# Estimates from a network trained on simulations for real and hypothetical materials

We ran ML-r²SCAN on InGaSe3 [P21] and found that its longitudinal d_max is 4.5 pC/N.